1. glassy Si20Te69Se11 (at.%): ML-r2SCAN+rVV10 (remark: a learned potential made the glass) Young's modulus 16 GPa
2. glassy (In2O3)0.258(ZnO)0.465(SiO2)0.189(SnO2)0.088: ML-r2SCAN+rVV10 (remark: a learned potential made the glass) Young's modulus 99 GPa
3. glassy Sr23In20Te35S22 (at.%): ML-r2SCAN+rVV10 (remark: a learned potential made the glass) Young's modulus 31 GPa
4. glassy Si0.52B0.24La0.21Zr0.03O0.888N0.592: ML-r2SCAN+rVV10 (remark: a learned potential made the glass) Young's modulus 95 GPa
5. amorphous Sb62Ti27P11 oxide: ML-r2SCAN+rVV10 (remark: a learned potential made the glass) Young's modulus 78 GPa
6. glassy In39Te11S50 (at.%): ML-r2SCAN+rVV10 (remark: a learned potential made the glass) Young's modulus 40 GPa
7. glassy (HfO2)0.775(Ta2O5)0.156(ZrO2)0.069: ML-r2SCAN+rVV10 (remark: a learned potential made the glass) Young's modulus 135 GPa
8. melt-quenched amorphous Al59Nb41 (at.%, mass density 2.279 g cm⁻³): ML-r2SCAN+rVV10 (remark: a learned potential made the glass) Young's modulus 148 GPa
9. melt-quenched amorphous Co82B13C5 (at.%): ML-DFT (r2SCAN) (remark: a learned potential made the glass; the modulus is about 15% above a fully relaxed glass's) Young's modulus 169 GPa
10. glassy In64Te32Se4 (at.%): ML-r2SCAN+rVV10 (remark: a learned potential made the glass) Young's modulus 33 GPa
11. glassy (SiO2)0.823(ZrO2)0.135(Y2O3)0.042: ML-r2SCAN+rVV10 (remark: a learned potential made the glass) Young's modulus 69 GPa
12. melt-quenched amorphous W51Zr39Al10 (at.%): ML-DFT (r2SCAN) (remark: a learned potential made the glass; the modulus is about 15% above a fully relaxed glass's) Young's modulus 124 GPa